Values estimated by a neural network for real and hypothetical materials (not simulated directly).

Formula  Symmetry  Theory  Result
SrPdO3  Cmcm  ML-r²SCAN, quasi-harmonic to first order  mean linear thermal expansion at 300 K by r2SCAN 8.2 10⁻⁶/K
NaRaAs  F-43m  ML-r²SCAN, quasi-harmonic to first order  mean linear thermal expansion at 300 K by r2SCAN 19.9 10⁻⁶/K
Zn3Ge  P63/mmc  ML-r²SCAN, quasi-harmonic to first order  mean linear thermal expansion at 300 K by r2SCAN 25.3 10⁻⁶/K
Sr3ZnGeN4  P-43m  ML-r2SCAN meta-GGA  mean linear thermal expansion at 300 K 10.1 ppm/K